{"formula": "Eu6IO12", "sg": "R-3", "case": "(0001) surface", "xc": "ML-DFT-r2SCAN", "specific surface energy [J/m^2]": 0.71}
{"formula": "GaP0.5As0.5/AlP0.5625As0.4375 (substrate: GaAs0.5P0.5(001))", "xc": "ML-HSE06+SOC", "remark": "this method failed a lab check", "hole barrier from GaAs0.5P0.5 into AlAs0.4375P0.5625 [eV]": 0.62}
{"formula": "glassy silicon magnesium aluminum oxide (Si0.42Mg0.41Al0.17O1.505)", "xc": "ML-DFT-r2SCAN", "remark": "a learned potential made the glass", "ΔEf [eV atom⁻¹]": -2.96}
{"formula": "film of GaTa on a-ZrO2", "xc": "ML-DFT-r2SCAN", "remark": "a learned potential made the glass; this method failed a lab check", "WF_eff [eV]": 4.04}
{"formula": "glassy Si-Al-H (37 at.% Al and 5 at.% H, balance Si, mass density 2.205 g cm⁻³)", "xc": "ML-r²SCAN+rVV10", "remark": "a learned potential made the glass", "energy of formation [eV atom⁻¹]": 0.14}
{"formula": "monoclinic Pb3I2O6Cl4", "sg": "C2/c, #15", "xc": "ML-DFT-r2SCAN", "effective mass of a hole (m*h) [m0]": 3.5}
{"formula": "tetragonal Na2TeBr6", "sg": "P4/mnc, #128", "case": "(100) slab, from the bulk band edges", "xc": "ML-DFT-HSE06", "VBM depth below vacuum [eV]": 7.20}
{"formula": "glassy zirconium aluminum oxide (Zr0.69Al0.31O1.845)", "xc": "ML-DFT-r2SCAN", "remark": "a learned potential made the glass", "static k value": 19.3}
{"formula": "Cs3KCr2O8", "sg": "P-3m1", "xc": "ML-DFT-r2SCAN", "effective mass of a hole (m*h) [m0]": 9.2}
{"formula": "YZn(100) deposited on LaVO4(001)", "xc": "ML-r²SCAN+rVV10 with HSE06 band edges", "remark": "this method failed a lab check", "Ec − EF at the interface [eV]": 0.56}
{"formula": "amorphous (SiO2)0.644(TiO2)0.226(P2O5)0.09(B2O3)0.04", "xc": "ML-DFT-r2SCAN", "remark": "a learned potential made the glass", "static k value": 5.40}
{"formula": "single-layer PtS2 supported on IrTe2", "xc": "ML-r²SCAN+rVV10", "unrelaxed work of adhesion [J/m^2]": 0.33}
{"formula": "glassy AlSiSrON (20.1 at.% Al, 15.1 at.% Si, 6.7 at.% Sr, 40.7 at.% O and 17.5 at.% N)", "xc": "ML-DFT-r2SCAN", "remark": "a learned potential made the glass", "ΔEf [eV atom⁻¹]": -2.49}
{"formula": "tetragonal Bi4PtPd15", "sg": "P4/mmm, #123", "case": "(001) slab", "xc": "ML-DFT-r2SCAN", "E_vac − EF [eV]": 4.35}
{"formula": "non-crystalline Co-Mg-B-Fe (27 at.% Mg, 7 at.% B and 7 at.% Fe, balance Co)", "xc": "ML-DFT-r2SCAN", "remark": "a learned potential made the glass; the modulus is about 15% above a fully relaxed glass's", "Young's modulus [GPa]": 104}
{"formula": "monoclinic Al2Sr3P4", "sg": "C2/c, #15", "case": "Fe dopant on a Sr site (Fe_Sr), Δμ at the growth limit of lowest defect ΔHf", "xc": "ML-r²SCAN with HSE06 band edges", "remark": "further charges may be stable", "defect formation energy with EF halfway between the VBM and CBM [eV]": 1.76}